Properties predicted by machine learning for real and hypothetical materials

[ML-r²SCAN] Y₃Ir₂Ga₇(010) (Cmmm, No. 65): surface formation energy = 1.20 J/m^2
[ML-r²SCAN] CaFeRh(010) (Imma, No. 74): surface formation energy = 1.34 J/m^2
[ML-r²SCAN] Zr2Os3Al (R-3m), (01-15) surface: surface formation energy = 2.37 J/m^2
[ML-r²SCAN+rVV10] VAu₃(221) (P4/mmm, No. 123): surface formation energy = 1.56 J/m^2
[ML-r²SCAN] MnZn₃Sn₄(111) (P4/mmm, No. 123): surface formation energy = 0.50 J/m^2
[ML-r²SCAN] Ac₂MgGeTe₆(314̄2) (R3̄, No. 148): surface formation energy = 0.32 J/m^2
[ML-r²SCAN] YbZnAl(010) (C222₁, No. 20): surface formation energy = 1.20 J/m^2
[ML-r²SCAN+rVV10] Mg4Te3Se (I-42m), (110) surface: surface formation energy = 0.51 J/m^2